Formula	Symmetry	Theory	Result
Ta₂ZrZn	P2/m	ML-r²SCAN	reflectance (650 nm) 59.2 %
Mg₅Ga	P4/mmm	ML-r²SCAN	plasmonic quality −ε1/ε2 at 633 nm 2.82